Throughout this document, values are a machine-learned model's estimates of what the named functional would produce, not calculations or measurements. Some random noise has been added.

If ML-estimated HSE06 is used for an extra Sc atom between lattice sites as a nearest neighbour of Bi at a site normally held by Ge in quartz-type GeO2, the resulting pair stabilization energy (energy saved by combining two neutral defects into a neutral complex) is 3.90 eV.
For the binding energy for substitutional Ga on the Ge site next to O at a site normally held by Si in SiGe (F-43m) (remark: all defects neutral), the ML-estimated HSE06 value is 1.55 eV.
This section concerns an interstitial Nb atom trapped by the vacancy-centred P3V cluster in silicon, whose sequential binding energy (energy with which the preformed neutral cluster holds one further neutral interstitial) in ML-estimated HSE06 is about 2.4 eV.
ML-estimated HSE06 | substitutional La on the Si site and the Au_Si substitutional defect on neighbouring sites in Si | binding energy (drop in energy from two distant neutral defects to one neutral pair) | 1.4 eV
Result for the Ba-on-W substitution as a nearest neighbour of the F-on-S substitution in WS2 (P63/mmc), ML-estimated HSE06 level, pairing energy (isolated neutral defects minus neutral pair, positive if bound): 2.90 eV.
For an interstitial Pd atom held at a vacancy decorated with two N on adjacent substitutional sites in silicon (remark: all defects neutral), ML-estimated HSE06 gives the interstitial trapping energy as 2.98 eV.
Note on VGe2 (CrSi2 type) on Ge(110) with the Pt_i defect at the interface (remark: an idealized interface): interfacial dopant segregation energy with ML-estimated r2SCAN is -1.8 eV.
ML-estimated r2SCAN+rVV10 | Os(0001) on ZrO2-ended cubic perovskite-type BaZrO3(001) with B at 4.7 atoms per nm² between them (remark: this method failed a lab check: a work of adhesion's change between two substrates) | work of separation | 2.69 J/m²
Note on the nearest-neighbour pair of one Mo atom in place of a host Ge atom and an interstitial Au atom in germanium: pair dissociation energy (energy needed to split the neutral pair into isolated neutral defects) with ML-estimated HSE06 is 1.0 eV.
The dopant segregation energy (positive if the dopant prefers the semiconductor interior to every interface site) that ML-estimated r2SCAN assigns to the Zn interstitial at the boundary between Si(110) and a film of TiB (remark: an idealized interface) is -1.90 eV.
For the work of adhesion (energy per area to part the interface into relaxed surfaces, leaving the impurity where the energy is lower) for the Au(111)/zinc blende-type SiC(110) stack with an amount of Ti equivalent to 0.54 ML between the layers (remark: not checked against measurements), the ML-estimated r2SCAN value is 2.8 J/m2.
With exchange and correlation described by ML-estimated r2SCAN+rVV10, the relaxed work of separation (impurity left on the energetically preferred surface) for an overlayer of Ba(110) on TaN-ended Ta2N(10-11) (ε-Fe2N structure) with N at a dose of 1.3e15 cm^-2 at the buried interface (remark: this method has passed no lab check, and failed one on pairs that react) is 2.5 J/m2.
For the segregation energy (negative when the best interface site is more stable than a site inside the semiconductor) of interstitial Sc at the junction of ZrGe2 (C49) and Si(001) (remark: an idealized interface), ML-estimated r2SCAN yields -1.90 eV.
Modelling the Ag(111)/TaN(001) (rock salt structure) junction incorporating B at a dose of 5.7e14 cm^-2 (remark: not checked against measurements) with ML-estimated r2SCAN, one finds that the work of separation after relaxation is 1.6 J/m².
Estimated pair binding strength (energy by which the neutral pair lies below its separate neutral constituents) for the O_Ge substitutional defect next to an extra Hf atom between lattice sites in SiGe, ordered as zinc blende (the real alloy is random) (ML-estimated HSE06): 3.2 eV.
For an extra Na atom between lattice sites at the Si(111) face beneath a layer of Mo3Ge (remark: an idealized interface), the segregation energy at the ML-estimated r2SCAN level of theory is about -1.4 eV.
